ML-r2SCAN meta-GGA gives RbBa4(AlO3)3 (Pnma) an elastic stiffness constant C11 of 132 GPa.
ML-r2SCAN meta-GGA gives Ti2V2Mn (I4/mmm) an elastic stiffness constant C11 of 190 GPa.
ML-r2SCAN meta-GGA gives Ag6Au2Sb (Immm) an elastic stiffness constant C11 of 132 GPa.
ML-r2SCAN meta-GGA predicts that CaCuAl2Ge (I4mm) has an elastic stiffness constant C11 of 148 GPa.
ML-r²SCAN+U predicts that DyZr2AlMoO9 (P-1) has an elastic stiffness constant C11 of 331 GPa.
ML-r2SCAN meta-GGA gives AgRe2 (P63/mmc) an elastic stiffness constant C11 of 413 GPa.
ML-r2SCAN meta-GGA gives BaTaVGa20 (C2/m) an elastic stiffness constant C11 of 130 GPa.
ML-r2SCAN meta-GGA gives Li2SO4 (Fddd) an elastic stiffness constant C11 of 89 GPa.
ML-r2SCAN meta-GGA gives MnPd4CuGa2 (P4/mmm) an elastic stiffness constant C11 of 242 GPa.
ML-r2SCAN meta-GGA gives Sc6Ta3CoN5 (Pc) an elastic stiffness constant C11 of 337 GPa.
ML-r2SCAN meta-GGA predicts that Mg7In3Ga3Cu3Pt5 (P3m1) has an elastic stiffness constant C11 of 160 GPa.
ML-r2SCAN meta-GGA predicts that PdOs2O6 (C2) has an elastic stiffness constant C11 of 300 GPa.
ML-r²SCAN+U gives KVF6 (R-3) an elastic stiffness constant C11 of 30 GPa.
ML-r²SCAN+rVV10 gives PdCrSe3 (R-3) an elastic stiffness constant C11 of 122 GPa.
ML-r2SCAN meta-GGA gives ReNi12GePt4 (Amm2) an elastic stiffness constant C11 of 342 GPa.
ML-r²SCAN+rVV10 predicts that SrAgAs (P-6m2) has an elastic stiffness constant C11 of 135 GPa.